W (110) on top of ZnWO<sub>4</sub> (010) (wolframite type)
functional: ML-r2SCAN+rVV10 with HSE06 band edges
electron barrier: 0.36 eV

amorphous As23Sb23Si4Te33S17
functional: ML-r2SCAN+D3
remark: a learned potential made the glass
formation energy: -0.03 eV/atom

ScRu2 in P63/mmc, neutral Sc vacancy, Sc-rich
functional: ML-r²SCAN
defect formation energy: 3.96 eV

LiCuZnMn3O8 in P213
functional: ML-r2SCAN+U
mean electron mass: 2.20 electron masses

Al (111) on top of TiSi (110) (FeB type)
functional: ML-r2SCAN+rVV10
remark: this method failed a lab check
work of separation: 2.17 J/m²

indium vanadate (InVO<sub>4</sub>) in I4<sub>1</sub>/a, single In ↔ V site swap, charge: 0
functional: ML-r²SCAN
energy to exchange two nearby atoms: 3.15 eV

amorphous As43S42Se15
functional: ML-r2SCAN with HSE06's shift
remark: a learned potential made the glass; this method failed a lab check
estimated Tauc gap: 1.83 eV

Pd<sub>2</sub>Ni<sub>2</sub>H in R-3m
functional: ML-GGA-PBEsol
resistivity at 300 K: 6.1 μΩ cm

pyrochlore Hf<sub>2</sub>Pr<sub>2</sub>O<sub>7</sub>, single Hf ↔ Pr site swap, charge: 0
functional: ML-r²SCAN
energy to exchange two nearby atoms: 2.08 eV

Ca<sub>7</sub>HfB<sub>6</sub>O<sub>18</sub> in R-3, temperature: 300
functional: ML-r2SCAN+D4
mean lattice thermal conductivity with one isotope of each element at 300 K by the Boltzmann equation in r2SCAN: 1.43 W/(m K)

PuEu<sub>2</sub>Sb<sub>3</sub>As in Imm2
functional: ML-r2SCAN+rVV10
plasma frequency: 1.72 eV

RhTe<sub>2</sub>/1L GaTe contact
functional: ML-r2SCAN+rVV10
unrelaxed work of separation: 0.28 J/m²

amorphous Ge<sub>26</sub>Se<sub>74</sub> (at.%)
functional: ML-HSE
remark: a learned potential made the glass
estimated gap without tail states: 2.39 eV

Ge/Ga<sub>0.75</sub>Al<sub>0.25</sub>As heterostructure, (001) orientation, at the in-plane lattice constant of GaAs
functional: ML-HSE06 with spin–orbit coupling
remark: this method failed a lab check
hole barrier from the first layer into the second: 0.73 eV

Rb3Tm(PO4)2 in P-3m1
functional: ML-r²SCAN
hole mass: 5.9 m_e

BeSiP2 in C222
functional: ML-r2SCAN+rVV10
bulk modulus: 101 GPa

GaAlNb<sub>2</sub>B<sub>2</sub> in I4/mmm, migration of the Al vacancy, path: the easiest
functional: ML-r2SCAN on a learned potential's paths
migration barrier: 1.02 eV

β-Al0.75Ga1.25O3/β-Al1.5In0.25Ga0.25O3 on β-AlIn0.5Ga0.5O3(010)
functional: an ML model of a dielectric-dependent hybrid with spin–orbit coupling
remark: this method failed a lab check
hole barrier from the first layer into the second: 0.25 eV

(001) Sn<sub>4</sub>Al<sub>3</sub> surface in C2/m
functional: ML-r2SCAN+D4
work function: 4.27 eV

P-6m2 MoC (11-20)/Pmc2<sub>1</sub> AlGaN<sub>2</sub> (010) [wurtzite (10-10)] interface
functional: ML-r2SCAN+rVV10 with HSE06 band edges
remark: this method failed a lab check
electron barrier: 1.64 eV

CaCuTiO4 in Aem2
functional: ML-r2SCAN+rVV10
estimated band gap: 0.90 eV

a-SiO<sub>2</sub>/(C,P)O<sub>x</sub>/a-HfO<sub>2</sub> (C:P = 75:25 in the interlayer)
functional: ML-r²SCAN
remark: a learned potential made the glass; this method failed a lab check; the HfO2 is largely crystalline
threshold shift: -0.629 V

arsenic dioxide (AsO<sub>2</sub>) in Pnma
functional: ML-r²SCAN
electronic permittivity: 3.46

Ba<sub>4</sub>Rb<sub>4</sub>Sb<sub>4</sub>O<sub>17</sub> in P2<sub>1</sub>2<sub>1</sub>2<sub>1</sub>
functional: ML-r2SCAN+rVV10
bulk modulus: 51.6 GPa